{"formula": "C₈H₁₁Cl₂NPtSi", "sg": "P-1, no. 2", "xc": "ML-r2SCAN+rVV10 shifted to the HSE06 gap", "refractive index at a wavelength of 589 nm": 1.83}
{"formula": "C₉H₈N₃O₅SP", "sg": "P2₁/m, no. 11", "xc": "ML-r2SCAN+rVV10 shifted to the HSE06 gap", "refractive index at a wavelength of 589 nm": 1.90}
{"formula": "InGa(PO₄)F", "sg": "P-1, no. 2", "xc": "ML-r2SCAN shifted to the HSE06 gap", "refractive index at a wavelength of 589 nm": 1.90}
{"formula": "Na8ZnPdI8Br4", "sg": "P21/m", "xc": "ML-r2SCAN shifted to the HSE06 gap", "refractive index at a wavelength of 589 nm": 2.09}
{"formula": "SmS₂ (samarium sulfide)", "sg": "P2₁/c, no. 14", "xc": "ML-r2SCAN shifted to the HSE06 gap", "refractive index at a wavelength of 589 nm": 3.20}
{"formula": "Cs₂LiSbBr₆", "sg": "P422, no. 89", "xc": "ML-r2SCAN+rVV10 shifted to the HSE06 gap", "refractive index at a wavelength of 589 nm": 2.16}
{"formula": "C₁₂H₂₁BrO", "sg": "P2₁, no. 4", "xc": "ML-r2SCAN+rVV10 shifted to the HSE06 gap", "refractive index at a wavelength of 589 nm": 1.65}
{"formula": "C₂₀H₂₆MgN₄O₁₂S₂", "sg": "P-1, no. 2", "xc": "ML-r2SCAN+rVV10 shifted to the HSE06 gap", "refractive index at a wavelength of 589 nm": 1.79}
{"formula": "VSi₃Hg₂AsO₁₃", "sg": "Pna2₁, no. 33", "xc": "ML-r2SCAN shifted to the HSE06 gap", "refractive index at a wavelength of 589 nm": 1.86}
{"formula": "C₂₄H₂₃YO₅Ir", "sg": "P1, no. 1", "xc": "ML-r2SCAN+rVV10 shifted to the HSE06 gap", "refractive index at a wavelength of 589 nm": 1.91}
{"formula": "ZrTc₂GeTe₄O₄", "sg": "P1, no. 1", "xc": "ML-r2SCAN shifted to the HSE06 gap with spin–orbit coupling", "refractive index at a wavelength of 589 nm": 3.79}
{"formula": "CsP2ClO8", "sg": "P-1", "xc": "ML-r2SCAN shifted to the HSE06 gap with spin–orbit coupling", "refractive index at a wavelength of 589 nm": 1.64}